Machine-learning estimates, not calculations

Within ML-HSE06, the O_Si-Fe_i pair in 4H-SiC is found to have a defect-pair binding energy for O_Si(-1) + Fe_i(0) → O_Si–Fe_i(-1) of 2.54 eV.
Within estimated HSE06, gallium on the arsenic site paired with magnesium replacing a gallium atom in zinc-blende GaAs is found to have a binding energy in the neutral charge state of 0.9 eV.
Within ML-estimated HSE06, the nearest-neighbour pair of interstitial F and Sn occupying one Zr site in monoclinic ZrO2 is found to have an energy gain upon Sn_Zr(0) + F_i(0) → Sn_Zr–F_i(0) of 0.06 eV.
Within ML-HSE06, a B atom occupying a Mg site beside an Ag atom occupying a Mg site in MgO (Fm-3m) is found to have a binding energy (attraction positive) for Ag_Mg(-1) + B_Mg(+1) → Ag_Mg–B_Mg(0) of 1.02 eV.
Within estimated HSE06, the Sr-on-B substitution directly beside substitutional Ba on the B site in hexagonal BN is found to have a binding energy for E_F pinned at the conduction band's bottom of -4.45 eV.
Ca substituting for Al as a nearest neighbour of substitutional Ga on the O site in α-Al2O3 was studied in ML-estimated HSE06, where its association energy for Ca_Al(-1) + Ga_O(-1) → Ca_Al–Ga_O(-2) equals -0.2 eV.
Sn at a site normally held by Hf next to substitutional Re on the Hf site in baddeleyite-type HfO2 was studied in surrogate HSE06, where its binding energy (positive if they attract) (between neutral defects) equals 0.01 eV.
The V_Ge-Li_i complex in zinc-blende SiGe (F-43m) (an ordered alloy) was studied in surrogate HSE06, where its neutral complex dissociation energy equals 1.61 eV.
The Sn_Al-Ti_Al complex in wurtzite AlN (P63mc) was studied in surrogate HSE06, where its energy lowering upon pairing, Sn_Al(-1) + Ti_Al(0) → Sn_Al–Ti_Al(-1) equals 0.7 eV.
Ba at a site normally held by Ga as a nearest neighbour of one Cl atom in place of a host P atom in zinc-blende GaP (F-43m) was studied in surrogate HSE06, where its binding energy (positive if they attract) (Ba_Ga(-1) + Cl_P(+1) → Ba_Ga–Cl_P(0)) equals 1.11 eV.
Within estimated HSE06, the F interstitial in the first coordination shell of the F interstitial in C (Fd-3m) is found to have a defect-pair binding energy for F_i(-1) + F_i(-1) → F_i–F_i(-2) of -0.9 eV.
Within estimated HSE06, Lu on Ga's site next to Si on N's site in wurtzite GaN (P63mc) is found to have an association energy for Lu_Ga(0) + Si_N(+3) → Lu_Ga–Si_N(+3) of 0.76 eV.